ML estimates for real and hypothetical materials (not simulated directly):

[ML-r2SCAN] VAu2Pt (001) (space group P4/mmm): electron work function = 4.80 eV
[ML-r²SCAN+rVV10] Ge28Se42S30 glass (at.%) (remark: a learned potential made the glass): per-atom formation energy = -0.19 eV/atom
[ML-r²SCAN+rVV10] C15H14F2O3S (space group P-1): shear modulus G = 5.1 GPa
[ML-r²SCAN with HSE06 band edges] LuTaO4 (space group C2/c), W substitutional on Ta (remark: further charges may be stable): E(1-/0) - E_VBM = 4.56 eV